Machine-learning estimates for known or invented materials (not first-principles results).

monoclinic Ag₉Cu₂InSn₅ (201̄) [C2/m, no. 12] by ML-r2SCAN+rVV10 => work function 4.42 eV
trigonal Ag₂InY₃ (011̄2) [P3̄m1, no. 164] by ML-r2SCAN => work function 3.53 eV
monoclinic BaZr (101̄) [Cc, no. 9] by ML-r2SCAN+rVV10 => work function 2.38 eV
rhombohedral As₃Te₈ (112̄0) [R3̄, no. 148] by ML-r2SCAN => work function 4.72 eV
Ni2Pt6Au [C2/m], (001) surface by ML-r2SCAN => work function 5.13 eV
monoclinic Ir₂O₂Sc₂Sn₅ (001) [P2/m, no. 10] by ML-r2SCAN => work function 4.60 eV
orthorhombic C₉Cr₂IrY₆ (011) [Cccm, no. 66] by ML-r2SCAN => work function 3.14 eV
LuTa2C3 [Immm], (010) surface by ML-r2SCAN => work function 3.40 eV